Machine-learning estimates, not calculations

SrTiO3 (space group I4/mcm), mobile interstitial W, q = +2, tetragonal by ML-predicted r2SCAN -> migration barrier 1.83 eV
zinc-blende ZnSe, interstitial Cr atoms in charge state +1 by ML-estimated r2SCAN -> energy barrier for diffusion (excluding formation) 0.46 eV
garnet Y3Al5O12, diffusing C interstitials carrying total charge 0 by estimated r2SCAN -> migration energy 1.32 eV
TiO2, interstitial Ta atoms in the +5 charge state, rutile by surrogate r2SCAN -> migration enthalpy 1.38 eV